ML estimates for real and hypothetical materials.

ML-r²SCAN run on Ca3CuRuO6 (C2/c, monoclinic) finished: B_0 = 122 GPa